crystal & method & remark & unrelaxed work of separation [J/m²] \\
\hline
crystalline W$_{3}$Cr gate electrode on HfO$_{2}$, interfacial oxygen 4.5 nm⁻² & ML-r²SCAN & a learned potential made the glass & 3.01 \\
crystalline PtZn gate electrode on Al$_{2}$O$_{3}$, interfacial oxygen 7 nm⁻² & ML-r²SCAN & a learned potential made the glass & 2.84 \\
Ca$_{3}$Ta gate electrode on Al$_{2}$O$_{3}$ & ML-r²SCAN & a learned potential made the glass & 2.85 \\
largely disordered AlBe gate electrode on HfO$_{2}$ & ML-r²SCAN & a learned potential made the glass & 2.54 \\
crystalline TiZrC$_{2}$ gate electrode on HfO$_{2}$ & ML-r²SCAN & a learned potential made the glass & 1.78 \\
Al$_{3}$Lu gate electrode on HfO$_{2}$ & ML-r²SCAN & a learned potential made the glass & 2.34 \\
crystalline ZrMoN$_{2}$ gate electrode on ZrO$_{2}$ & ML-r²SCAN & a learned potential made the glass & 2.73 \\
largely disordered Ni$_{3}$W gate electrode on ZrO$_{2}$ & ML-r²SCAN & a learned potential made the glass & 2.64 \\
crystalline Ag3Ti on amorphous SiO2 & ML-r²SCAN & a learned potential made the glass & 1.08 \\
Nb$_{3}$Mo gate electrode on Al$_{2}$O$_{3}$ & ML-r²SCAN & a learned potential made the glass & 2.71 \\
RuW gate electrode on ZrO$_{2}$ & ML-r²SCAN & a learned potential made the glass & 2.64 \\
Zr$_{3}$Nb gate electrode on ZrO$_{2}$ & ML-r²SCAN & a learned potential made the glass & 4.14 \\
crystalline ScWN$_{2}$ gate electrode on HfO$_{2}$, interfacial oxygen 2 nm⁻² & ML-r²SCAN & a learned potential made the glass & 4.04 \\
TiBi on amorphous SiO2 & ML-r²SCAN & a learned potential made the glass & 0.10 \\
Rh3Co on amorphous HfO2 & ML-r²SCAN & a learned potential made the glass & 1.78 \\
crystalline Mo3ZrN4 on amorphous Al2O3 & ML-r²SCAN & a learned potential made the glass & 1.65 \\
Nb3Al on amorphous SiO2 & ML-r²SCAN & a learned potential made the glass & 1.45 \\
Hf$_{3}$Lu gate electrode on SiO$_{2}$ & ML-r²SCAN & a learned potential made the glass & 3.29 \\
crystalline MoRuN2 on amorphous ZrO2 & ML-r²SCAN & a learned potential made the glass & 2.20 \\
W$_{3}$Ru gate electrode on ZrO$_{2}$ & ML-r²SCAN & a learned potential made the glass & 2.98 \\
TaV on amorphous Al2O3 with 7 O/nm² between them & ML-r²SCAN & a learned potential made the glass & 1.88 \\
crystalline MoCdN2 on amorphous HfO2 with 4.5 O/nm² between them & ML-r²SCAN & a learned potential made the glass & 3.53 \\
crystalline HfTaN$_{2}$ gate electrode on ZrO$_{2}$ & ML-r²SCAN & a learned potential made the glass & 1.41 \\
crystalline PtTa on amorphous HfO2 with 4.5 O/nm² between them & ML-r²SCAN & a learned potential made the glass & 3.59 \\
crystalline Ga3Co on amorphous Al2O3 with 4.5 O/nm² between them & ML-r²SCAN & a learned potential made the glass & 2.04 \\
largely disordered Tl$_{3}$Zr gate electrode on Al$_{2}$O$_{3}$, interfacial oxygen 2 nm⁻² & ML-r²SCAN & a learned potential made the glass & 1.92 \\
Ru3Ca on amorphous ZrO2 & ML-r²SCAN & a learned potential made the glass & 2.70 \\
Sn$_{3}$Ru gate electrode on HfO$_{2}$ & ML-r²SCAN & a learned potential made the glass & 0.37 \\
crystalline HfZrN$_{2}$ gate electrode on Al$_{2}$O$_{3}$, interfacial oxygen 2 nm⁻² & ML-r²SCAN & a learned potential made the glass & 3.55 \\
crystalline Mo3Ru on amorphous Al2O3 & ML-r²SCAN & a learned potential made the glass & 2.31 \\
Bi$_{3}$Mn gate electrode on SiO$_{2}$ & ML-r²SCAN & a learned potential made the glass & 0.04 \\
crystalline HfTaC$_{2}$ gate electrode on ZrO$_{2}$ & ML-r²SCAN & a learned potential made the glass & 2.17 \\